| Formula | Space group | Theory | Drude plasma frequency [eV] |
|---|---|---|---|
| In7IrBiO8 | F-43m | ML-DFT-r2SCAN | 1.22 |